crystal  symmetry  system  functional  result
BaRh2Sn  Pnma, #62  (211) slab  ML-DFT (r2SCAN)  work function 3.2 eV
CaHBr(001) [P4/nmm] on Al4SiC4(10-10) [P63mc]  -  -  ML-r²SCAN+rVV10 with HSE06 band edges  valence offset (film less substrate) -2.8 eV
MoMn3B4  Pm, #6  -  ML-DFT (r2SCAN)  plasma frequency 3.0 eV
BeS  Pnma  (100) surface, from the bulk band edges  ML-r²SCAN+rVV10  ionization energy 6.8 eV